# Predictions of a model fitted to DFT for real and hypothetical materials (not first-principles results)

ML-r2SCAN+U gives rhombohedral NiTiB2O6 (R-3, No. 148) (for T = 300 K) a median phonon mean free path for heat conduction of 42 nm.
ML-DFT-r2SCAN gives monoclinic Ba2CaB2O6 (C2/m, No. 12) (for T = 300 K) a median phonon mean free path for heat conduction of 18 nm.
ML-DFT-r2SCAN predicts that orthorhombic CrNdSe3 (Pnma, No. 62) (for T = 300 K) has a median phonon mean free path for heat conduction of 21 nm.
ML-r2SCAN+U gives BaNi(SO4)2 (C2/m) (at 300 K) a median phonon mean free path for heat conduction of 2.3 nm.
ML-DFT-r2SCAN gives monoclinic Y15GdO24 (C2, No. 5) (for T = 300 K) a median phonon mean free path for heat conduction of 132 nm.
ML-DFT-r2SCAN predicts that tetragonal Ca4GeP4 (P42/nmc, No. 137) (for T = 300 K) has a median phonon mean free path for heat conduction of 47 nm.
ML-DFT-r2SCAN predicts that cubic FeNbLiGe (F-43m, No. 216) (for T = 300 K) has a median phonon mean free path for heat conduction of 37 nm.
ML-r2SCAN+U+rVV10 gives KNiBr3 (P63/mmc) (at 300 K) a median phonon mean free path for heat conduction of 3.6 nm.
ML-DFT-r2SCAN predicts that Bi2(O2)F6 (P21/c) (at 300 K) has a median phonon mean free path for heat conduction of 6 nm.
ML-r2SCAN+U gives monoclinic Sr3In2Se6O18 (C2/m, No. 12) (for T = 300 K) a median phonon mean free path for heat conduction of 18 nm.
ML-r2SCAN+U gives BaSr2Y2Cu2PtO10 (C2/m) (at 300 K) a median phonon mean free path for heat conduction of 19 nm.
ML-r2SCAN+rVV10 predicts that Ca6Cd3Sb3AsP2 (P-1) (at 300 K) has a median phonon mean free path for heat conduction of 29 nm.
ML-DFT-r2SCAN predicts that monoclinic Ba2CaLu2O6 (C2/m, No. 12) (for T = 300 K) has a median phonon mean free path for heat conduction of 27 nm.
ML-r2SCAN+rVV10 gives monoclinic Al2CaSr2As4 (C2/m, No. 12) (for T = 300 K) a median phonon mean free path for heat conduction of 19 nm.
ML-DFT-r2SCAN gives KGe3As3 (Pnma) (at 300 K) a median phonon mean free path for heat conduction of 21 nm.
ML-DFT-r2SCAN gives CuAlCr4Se8 (F-43m) (at 300 K) a median phonon mean free path for heat conduction of 151 nm.
ML-DFT-r2SCAN gives YbScGaBrO4 (C2) (at 300 K) a median phonon mean free path for heat conduction of 46 nm.
ML-r2SCAN+rVV10 predicts that monoclinic As2TeS2 (C2/m, No. 12) (for T = 300 K) has a median phonon mean free path for heat conduction of 11 nm.
ML-r2SCAN+rVV10 predicts that hexagonal HoSmSe4 (P63/mmc, No. 194) (for T = 300 K) has a median phonon mean free path for heat conduction of 11 nm.
ML-DFT-r2SCAN gives monoclinic Zr4Sn4O11 (Pm, No. 6) (for T = 300 K) a median phonon mean free path for heat conduction of 32 nm.
ML-DFT-r2SCAN gives monoclinic NbRhO4 (P21/c, No. 14) (for T = 300 K) a median phonon mean free path for heat conduction of 35 nm.
ML-r2SCAN+rVV10 gives orthorhombic AgLaBaSe2S (Cmcm, No. 63) (for T = 300 K) a median phonon mean free path for heat conduction of 24 nm.
ML-r2SCAN+rVV10 gives triclinic Mg8Te24Se7S (P-1, No. 2) (for T = 300 K) a median phonon mean free path for heat conduction of 16 nm.
ML-DFT-r2SCAN gives orthorhombic Cu2SrCoO4 (Amm2, No. 38) (for T = 300 K) a median phonon mean free path for heat conduction of 21 nm.